| Crystal | Space group | Theory | Absorptive part of the interband relative permittivity at 0.75 eV |
|---|---|---|---|
| triclinic Ga$_{11}$Sn$_{22}$Y$_{9}$ | P$\bar{1}$ | ML-r2SCAN meta-GGA | 70 |
| WMn2 | P-3m1 | ML-r2SCAN meta-GGA | 56 |
| tetragonal Ag$_{15}$Mg$_{4}$Sn | P4/mmm | ML-r2SCAN meta-GGA | 37 |
| NiGa2As4 | C2/m | ML-r2SCAN meta-GGA | 21 |
| monoclinic GaIn$_{4}$NSc | P2$_{1}$ | ML-r2SCAN meta-GGA | 69 |
| monoclinic Cu$_{3}$Ga$_{2}$LiSr$_{10}$ | P2/m | ML-r2SCAN meta-GGA | 42 |
| La5RhSb2 | Pnma | ML-r2SCAN meta-GGA | 40 |
| rhombohedral AsSZr$_{2}$ | R3m | ML-r2SCAN meta-GGA | 29 |
| tetragonal Pd$_{3}$Se$_{2}$Sn$_{3}$Te | I422 | ML-r2SCAN meta-GGA | 27 |
| orthorhombic Au$_{11}$La$_{3}$ | Immm | ML-r2SCAN meta-GGA | 56 |
| monoclinic Au$_{2}$Ge$_{3}$La | C2/m | ML-r2SCAN meta-GGA | 47 |
| orthorhombic CInNb$_{2}$ | Cmcm | ML-r2SCAN meta-GGA | 30 |
| hexagonal AsGa$_{2}$Ni$_{3}$ | P$\bar{6}$m2 | ML-r2SCAN meta-GGA | 31 |
| monoclinic Ag$_{4}$Ca$_{3}$Pt$_{2}$ | C2/m | ML-r2SCAN meta-GGA | 30 |
| tetragonal Ag$_{2}$CuSn | P4/mmm | ML-r2SCAN meta-GGA | 35 |
| Zr4AgIn | P4/mmm | ML-r2SCAN meta-GGA | 40 |
| LaAuFe | I41md | ML-r2SCAN meta-GGA | 47 |
| Mg2Pd9As | P4/mmm | ML-r2SCAN meta-GGA | 57 |
| tetragonal AuGaLa$_{2}$Mg$_{6}$ | P4mm | ML-r2SCAN meta-GGA | 51 |
| orthorhombic Mg$_{16}$O$_{15}$ | Pmmm | ML-r2SCAN meta-GGA | 1.1 |
| cubic GaPdV$_{6}$ | Pm$\bar{3}$ | ML-r2SCAN meta-GGA | 65 |
| Ce2Zn5Pt3 | Ibam | ML-r2SCAN meta-GGA | 66 |
| hexagonal Ga$_{2}$IrSi$_{3}$ | P6$_{3}$/mmc | ML-r2SCAN meta-GGA | 27 |
| BaPd3Ge2 | Imma | ML-r2SCAN meta-GGA | 34 |
| tetragonal ordered GeGa$_{0.5}$Al$_{4.5}$ | P4/mmm | ML-r2SCAN meta-GGA | 81 |
| Ir2PdAl4 | I4/mmm | ML-r2SCAN meta-GGA | 34 |
| tetragonal Al$_{2}$AuNi | P4/mmm | ML-r2SCAN meta-GGA | 11 |
| HoCu4Ag | F-43m | ML-r2SCAN meta-GGA | 53 |
| tetragonal Ag$_{2}$Bi$_{2}$Ca | I4/mmm | ML-r2SCAN+rVV10 | 23 |
| orthorhombic Cu$_{7}$Mg$_{2}$Sc$_{3}$Zn$_{3}$Zr$_{3}$ | Cmm2 | ML-r2SCAN meta-GGA | 56 |
| monoclinic BiTl$_{5}$ | C2/m | ML-r2SCAN+rVV10 | 50 |
| NiPt3Ag2 | P-3m1 | ML-r2SCAN meta-GGA | 47 |